Estimates for ideal, clean interfaces

ML-predicted r2SCAN+rVV10 gives ScSb(100) [Fm-3m] on a Ti4O5(100) [I4/m] substrate a separation work of 1.54 J/m^2.